Estimated by a model fitted to DFT

cubic LaPb$_3$(111) on rhombohedral BaSiF$_6$(11-20) | ML-estimated r²SCAN+rVV10 (remark: this method failed a lab check: work of separation) | work of separation 0.46 J/m^2
cubic AcH$_2$(111) on zircon TbVO$_4$(100) | ML-estimated r²SCAN+rVV10 (remark: this method failed a lab check: work of separation) | work of separation 1.46 J/m^2
bct In(110) on face-centered cubic Pt(110) | ML-estimated r²SCAN+rVV10 | work of separation 3.83 J/m^2
Pm-3m ThTe(110) on P42/n Zr3Ge(100) | ML-estimated r²SCAN+rVV10 | work of separation 2.37 J/m^2